| Crystal | Method | Remark | Electron Schottky barrier [eV] |
|---|---|---|---|
| P63/mmc V2AlC(0001) on F-43m CdTe(110) | ML-r2SCAN+rVV10 with HSE06 band edges | this method failed a lab check | -0.17 |
| film of hexagonal LaZn₅(101̄0) on cubic ZnS(110) | ML-r2SCAN+rVV10 with HSE06 band edges | this method failed a lab check | 1.26 |
| film of rhombohedral Bi₃Se₄(0001) on rhombohedral NiTiO₃(0001) | ML-r2SCAN+rVV10 with HSE06 band edges | this method failed a lab check | 2.52 |
| film of cubic Cu₃Au(110) on double perovskite Ca₃WO₆(010) | ML-r2SCAN+rVV10 with HSE06 band edges | this method failed a lab check | 0.92 |
| film of C15 ZrW₂(110) on TiO₂(100) [P4₂/mnm] | ML-r2SCAN+rVV10 with HSE06 band edges | this method failed a lab check | 0.44 |
| film of fcc Ag(110) on hexagonal MoSe₂(0001) | ML-r2SCAN+rVV10 with HSE06 band edges | this method failed a lab check | 0.39 |
| Pm-3m TmTl(100) on Amm2 BaTiO3(100) | ML-r2SCAN+rVV10 with HSE06 band edges | this method failed a lab check; 4f levels left out | 0.18 |
| film of B2 YAg(100) on rhombohedral CuAlO₂(011̄2) | ML-r2SCAN+rVV10 with HSE06 band edges | this method failed a lab check | 1.10 |